Within ML-r²SCAN+rVV10, F-43m TiCoSb(110) on I4/mmm Ba2HfS4(001) (remark: this method failed a lab check) is found to have an ideal work of separation (W_sep) of 1.03 J m-2.

Ibam Na3AgO2(001) on top of Ima2 Sr2In2O5(100) was studied in ML-r²SCAN+rVV10 (remark: this method failed a lab check), where its ideal work of separation (W_sep) equals 1.72 J m-2.

P6_3/mmc Ti2AlN(0001) on top of P6_3/mmc PtSn(10-11), fit 3 was studied in ML-r²SCAN+rVV10 (remark: this method failed a lab check), where its ideal work of separation (W_sep) equals 4.15 J m-2.

Within ML-r²SCAN+rVV10, Pm-3m TbMg(110) on top of Pnnm RuSb2(110) (remark: this method failed a lab check) is found to have an ideal work of separation (W_sep) of 2.26 J m-2.